{"compound": "InAs(110)/CaTiO3(010) interface", "method": "ML-r2SCAN+rVV10 with HSE06 band edges", "valence band step from CaTiO3 to InAs [eV]": 2.82}
{"compound": "monoclinic InGeSiAs", "space_group": "Cc", "method": "ML-r2SCAN+rVV10", "static dielectric constant": 16.0}
{"compound": "Mn2Pt6Zr", "space_group": "Fm-3m", "system": "neutral Mn vacancy, Mn-rich", "method": "ML-r2SCAN meta-GGA", "E_form [eV]": 2.31}
{"compound": "Rh(111) bonded to B2O3(01−11) (trigonal boria structure)", "method": "ML-r2SCAN+rVV10 with HSE06 band edges", "n-SBH [eV]": 3.61}
{"compound": "Ba2WO2N2", "space_group": "C2/m", "system": "W on N's site", "method": "ML-r2SCAN with HSE06 band edges", "remark": "further charges may be stable", "acceptor ionization energy (1−/0) [eV]": 3.15}
{"compound": "Pnna GeAsSe(001) on R-3 CaSnO3(0001)", "method": "ML-r2SCAN+rVV10 with HSE06 band edges", "valence band step from CaSnO3 to GeAsSe [eV]": 0.02}
{"compound": "orthorhombic CoNbSi", "space_group": "Pnma", "system": "neutral Nb vacancy (V_Nb), Nb-rich growth conditions", "method": "ML-r2SCAN meta-GGA", "E_form [eV]": 4.01}
{"compound": "triclinic Bi3GaSc4Na8S16", "space_group": "P-1", "system": "S vacancy (V_S), in the growth environment that most promotes this defect", "method": "ML-r2SCAN with HSE06 band edges", "remark": "further charges may be stable", "midgap formation energy [eV]": 1.57}
{"compound": "orthorhombic YB2O4F", "space_group": "Pbca", "system": "for T = 300 K", "method": "ML-r2SCAN meta-GGA", "kL (no isotope scattering) [W/mK]": 3.17}
{"compound": "Cu3Au(111) bonded to ZrSiO4(101) (zircon structure)", "method": "ML-r2SCAN+rVV10 with HSE06 band edges", "n-SBH [eV]": 3.22}
{"compound": "orthorhombic Al3V12Ti(102) surface", "space_group": "Pmmm", "method": "ML-r2SCAN meta-GGA", "workfunction [eV]": 4.00}
{"compound": "amorphous 88.9SiO2-11.1La2O3 (mol%)", "method": "ML-HSE06 hybrid DFT", "remark": "a learned potential made the glass", "predicted band gap Eg including band-tail states [eV]": 5.84}
{"compound": "RuAl(110) bonded to NaTaO3(010) (orthorhombic perovskite structure)", "method": "ML-r2SCAN+rVV10", "remark": "this method failed a lab check", "W_sep [J/m2]": 0.69}
{"compound": "NaPr(TeO4)2", "space_group": "P-1", "system": "interstitial O", "method": "ML-r2SCAN with HSE06 band edges", "remark": "further charges may be stable; 4f levels left out", "acceptor ionization energy (1−/0) [eV]": 2.61}
{"compound": "Se solute in Al at 650 K", "method": "ML-r2SCAN meta-GGA", "ΔG_seg at grain boundaries [eV]": -0.89}
{"compound": "tetragonal ZnCs2F4", "space_group": "I4/mmm", "method": "ML-r2SCAN meta-GGA", "effective hole mass [mₑ]": 2.85}
{"compound": "tetragonal MoHf2Sb", "space_group": "P4/mmm", "system": "neutral Sb vacancy (V_Sb), Sb-rich growth conditions", "method": "ML-r2SCAN meta-GGA", "E_form [eV]": 2.73}
{"compound": "monoclinic Ru4VNb5", "space_group": "C2/m", "method": "ML-r2SCAN meta-GGA", "ρ(300 K) [μΩ cm]": 41.9}
{"compound": "CoAsS(010)/BaSe(100) interface, coincidence cell 2", "method": "ML-r2SCAN+rVV10 with HSE06 band edges", "valence band step from BaSe to CoAsS [eV]": -0.18}
{"compound": "orthorhombic MgPbO2", "space_group": "Pbca", "system": "temperature: 300", "method": "ML-r2SCAN meta-GGA", "directionally averaged lattice thermal conductivity κl at 300 K for a monoisotopic composition (Peierls–Boltzmann equation, r2SCAN) [W/mK]": 1.61}
{"compound": "Zr(HPO3)2", "space_group": "P-3m1", "system": "neutral O vacancy, O-rich", "method": "ML-r2SCAN+rVV10", "E_form [eV]": 4.50}
{"compound": "β-(In0.125Ga0.875)2O3/β-Al0.5In0.5GaO3 heterostructure on a (−201) β-Al0.25Ga1.75O3 substrate", "method": "an ML model of a dielectric-dependent hybrid + spin-orbit coupling", "remark": "this method failed a lab check", "conduction band step from β-In0.25Ga1.75O3 to β-Al0.5In0.5GaO3 [eV]": 0.13}
{"compound": "hexagonal NiSr(10-10) surface", "space_group": "P63/mmc", "method": "ML-r2SCAN meta-GGA", "workfunction [eV]": 2.41}
{"compound": "Os(0001) bonded to NaF(001) (rock salt structure)", "method": "ML-r2SCAN+rVV10 with HSE06 band edges", "n-SBH [eV]": 4.84}